Estimated by a model fitted to DFT

| Crystal | Method | Remark | W_sep [J/m2] |
|---|---|---|---|
| Mg(0001) [P6₃/mmc]/PdCu₃(100) [Pm-3m] interface | ML-predicted r²SCAN+rVV10 | - | 2.9 |
| Fm-3m Co2MnAl(100) on Fm-3m Au(111) | ML-predicted r²SCAN+rVV10 | - | 3.4 |
| P-6m2 ZrTe(11-20) on R-3m Bi(0001) | ML-predicted r²SCAN+rVV10 | - | 0.7 |
| YB₁₂(110) [Fm-3m]/PbTe(110) [Fm-3m] interface | ML-predicted r²SCAN+rVV10 | this method failed a lab check: work of separation | 1.2 |
| Pnnm CrB4(100) on F-43m InAs(110) | ML-predicted r²SCAN+rVV10 | this method failed a lab check: work of separation | 2.2 |
| AgMg(110) on a Ta-terminated TaN(10−11) (tungsten carbide type) substrate | ML-predicted r²SCAN+rVV10 | this method has passed no lab check, and failed one on pairs that react | 2.8 |
| Cmcm ZrGe2(010) on Cmcm La3TaO7(001) | ML-predicted r²SCAN+rVV10 | this method failed a lab check: work of separation | 2 |
| Ti(0001) on a Mo-terminated A15-structured Mo₃Si(110) substrate | ML-predicted r²SCAN+rVV10 | this method has passed no lab check, and failed one on pairs that react | 5.2 |
| ThNiSn(110) [F-43m]/Cu₂HgGeS₄(110) [I-42m] interface | ML-predicted r²SCAN+rVV10 | - | 2.1 |
| I23 Bi12SiO20(110) on Fm-3m ZrO2(110) | ML-predicted r²SCAN+rVV10 | - | 1.6 |
| Pm-3n Nb3Au(100) on I4/mcm Ta2B(001) | ML-predicted r²SCAN+rVV10 | - | 4.5 |
| Mo₂N(001) [I4₁/amd]/TaN(100) [Fm-3m] interface | ML-predicted r²SCAN+rVV10 | - | 4.4 |
| Sr₃SnO(100) [Pm-3m]/Ni₂Si(001) [Pnma] interface | ML-predicted r²SCAN+rVV10 | - | 2.1 |
| CuPd(110) on a matlockite-structured LaOBr(001) substrate | ML-predicted r²SCAN+rVV10 | this method failed a lab check: a work of adhesion's change between two substrates | 0.6 |
| Ru(10-10) [P6₃/mmc]/Ta₂Si(101) [I4/mcm] interface | ML-predicted r²SCAN+rVV10 | - | 5.2 |
| Fd-3m LaMg2(110) on Im-3m V(110) | ML-predicted r²SCAN+rVV10 | - | 2.6 |